Approximate values from a learned model for known or invented materials:

tetragonal AgPdPS4 (space group P42/mnm) was studied in ML-r2SCAN+rVV10, where its bandgap pressure coefficient α_P equals -77 meV/GPa.